## rhombohedral Pt₂PdCa (R3̄m, rhombohedral)
ML-r²SCAN results
mean imaginary dielectric constant ε₂ due to interband transitions at wavelengths of 800 to 2500 nm: 47.3

## monoclinic Ag₁₈Cu₃AlZr₂ (Pm, monoclinic)
ML-r²SCAN results
mean imaginary dielectric constant ε₂ due to interband transitions at wavelengths of 800 to 2500 nm: 52.6

## Pd6Ge2Se (C2/m)
ML-r²SCAN results
mean imaginary dielectric constant ε₂ due to interband transitions at wavelengths of 800 to 2500 nm: 38.6

## rhombohedral CoSc₇La₁₁C₁₀ (R3̄m, rhombohedral)
ML-r²SCAN results
mean imaginary dielectric constant ε₂ due to interband transitions at wavelengths of 800 to 2500 nm: 21.0

## tetragonal V₅Mn₂As (P4/mmm, tetragonal)
ML-r²SCAN results
mean imaginary dielectric constant ε₂ due to interband transitions at wavelengths of 800 to 2500 nm: 44.1

## cubic CaSrBa₅Ge (Pm3̄n, cubic)
ML-r²SCAN results
mean imaginary dielectric constant ε₂ due to interband transitions at wavelengths of 800 to 2500 nm: 24.7

## monoclinic ZrSc₂YN₄ (P2/m, monoclinic)
ML-r²SCAN results
mean imaginary dielectric constant ε₂ due to interband transitions at wavelengths of 800 to 2500 nm: 0.2

## In4Bi3Pt4 (R3m)
ML-r²SCAN results
mean imaginary dielectric constant ε₂ due to interband transitions at wavelengths of 800 to 2500 nm: 49.0